Estimated by a model fitted to DFT

Q: What does ML-r²SCAN+rVV10 give for a film of Mo (100) on ZrSi (111)?
A: The ideal work of separation (W_sep) is 4.1 J m-2.

Task: estimate the ML-r²SCAN+rVV10 result for a film of LaRh (010) on TiIr3 (110).
Answer: ideal work of separation (W_sep) 3.6 J m-2

Q: What does ML-r²SCAN+rVV10 give for a film of TaMoN (001) on TiB2 (10-12)?
A: The ideal work of separation (W_sep) is 3.2 J m-2.

Q: What does ML-r²SCAN+rVV10 give for a film of ZnGa2Te4 (100) on MgO (100)?
A: The ideal work of separation (W_sep) is 0.2 J m-2.

Q: What does ML-r²SCAN+rVV10 give for a film of Sc2C (01-11) on YbSi2 (11-20)?
A: The ideal work of separation (W_sep) is 1.8 J m-2.

Q: What does ML-r²SCAN+rVV10 give for Pm-3n Nb3Ge(111) on R3m Sb2TeSe2(0001) (remark: this method failed a lab check: work of separation)?
A: The ideal work of separation (W_sep) is 2.5 J m-2.

Q: What does ML-r²SCAN+rVV10 give for R-3c AlF3(0001) on P-3m1 CaMg2Sb2(0001)?
A: The ideal work of separation (W_sep) is 1.2 J m-2.

Task: estimate the ML-r²SCAN+rVV10 result for a film of SnF4 (001) on Li3Sb (100).
Answer: ideal work of separation (W_sep) 1.5 J m-2